O1 Pb1 Sr3 (P6₃/mmc) by ML-r2SCAN with spin–orbit coupling → magnitude of the valence-band spin splitting 0.00 meV
Bi2 Br9 Cs2 Tl1 (P321) by ML-r2SCAN with spin–orbit coupling → magnitude of the valence-band spin splitting 7.00 meV
B15 Gd2 K7 O30 Pb1 (R32) by ML-r2SCAN with spin–orbit coupling → magnitude of the valence-band spin splitting 0.00 meV
K1 Na2 P1 S4 (I4̄2m) by ML-r2SCAN with spin–orbit coupling → magnitude of the valence-band spin splitting 0.00 meV
C₄H₅N₃ (C2/c) by ML-r2SCAN with spin–orbit coupling → magnitude of the valence-band spin splitting 0.00 meV
S3 Sc2 (P2₁/c) by ML-r2SCAN with spin–orbit coupling → magnitude of the valence-band spin splitting 0.00 meV
C₁₆H₁₃ClO₃ (P1̄) by ML-r2SCAN with spin–orbit coupling → magnitude of the valence-band spin splitting 0.00 meV
Ba1 F2 Ga1 S3 Sc1 (P2₁/m) by ML-r2SCAN with spin–orbit coupling → magnitude of the valence-band spin splitting 0.00 meV
Ga2 Mg1 Se2 Te2 (C2) by ML-r2SCAN with spin–orbit coupling → magnitude of the valence-band spin splitting 1.14 meV
Bi3 Cl2 O4 Rb1 (Amm2) by ML-r2SCAN with spin–orbit coupling → magnitude of the valence-band spin splitting 21.57 meV
ordered K₂Te₀.₅S₀.₅ (P4/mmm) by ML-r2SCAN with spin–orbit coupling → magnitude of the valence-band spin splitting 0.00 meV
Ca1 O9 P3 Rb1 (P6̄c2) by ML-r2SCAN with spin–orbit coupling → magnitude of the valence-band spin splitting 0.07 meV
Br1 K1 Na2 O1 (P4/mmm) by ML-r2SCAN with spin–orbit coupling → magnitude of the valence-band spin splitting 0.00 meV
N7 Na1 P4 (Pmn2₁) by ML-r2SCAN with spin–orbit coupling → magnitude of the valence-band spin splitting 0.03 meV
B9 N1 Ti1 (P1̄) by ML-r2SCAN with spin–orbit coupling → magnitude of the valence-band spin splitting 0.00 meV
C2 In1 Na1 O6 (R3̄) by ML-r2SCAN with spin–orbit coupling → magnitude of the valence-band spin splitting 0.00 meV
F6 In1 Na1 Rb1 Tl1 (P1̄) by ML-r2SCAN with spin–orbit coupling → magnitude of the valence-band spin splitting 0.00 meV
S15 Sr1 Te1 Zn15 (Pmn2₁) by ML-r2SCAN with spin–orbit coupling → magnitude of the valence-band spin splitting 0.00 meV
C₁₃H₁₈N₄O₂S (P1̄) by ML-r2SCAN with spin–orbit coupling → magnitude of the valence-band spin splitting 0.00 meV
As2 Ba1 N4 (P1) by ML-r2SCAN with spin–orbit coupling → magnitude of the valence-band spin splitting 3.63 meV
Ba1 Cs2 H8 Zr1 (R3) by ML-r2SCAN with spin–orbit coupling → magnitude of the valence-band spin splitting 2.83 meV
C₂₆H₄₂O₄ (P1̄) by ML-r2SCAN with spin–orbit coupling → magnitude of the valence-band spin splitting 0.00 meV
Ge1 K2 P2 (Ibam) by ML-r2SCAN with spin–orbit coupling → magnitude of the valence-band spin splitting 0.00 meV
B1 Bi1 S3 (R3̄) by ML-r2SCAN with spin–orbit coupling → magnitude of the valence-band spin splitting 0.00 meV
Ba3NbAs3O (Pnma) by ML-r2SCAN with spin–orbit coupling → magnitude of the valence-band spin splitting 0.00 meV
F8 Mg3 Na2 (C2/m) by ML-r2SCAN with spin–orbit coupling → magnitude of the valence-band spin splitting 0.00 meV
O1 Se3 Zr2 (P2₁/m) by ML-r2SCAN with spin–orbit coupling → magnitude of the valence-band spin splitting 0.00 meV
Au1 Na3 Se2 (P4₂/mnm) by ML-r2SCAN with spin–orbit coupling → magnitude of the valence-band spin splitting 0.00 meV
Ac1 I1 Mg1 O6 (P312) by ML-r2SCAN with spin–orbit coupling → magnitude of the valence-band spin splitting 32.98 meV
C₄H₈AgNO₃S₂ (P2₁/c) by ML-r2SCAN with spin–orbit coupling → magnitude of the valence-band spin splitting 0.00 meV
Fr2RbRuF6 (Fm-3m) by ML-r2SCAN with spin–orbit coupling → magnitude of the valence-band spin splitting 0.00 meV
RbMgAlH6 (Imma) by ML-r2SCAN with spin–orbit coupling → magnitude of the valence-band spin splitting 0.00 meV